- V4Zn5 (space group I4/mmm): ML-r2SCAN meta-GGA spin polarisation at Fermi level -1 %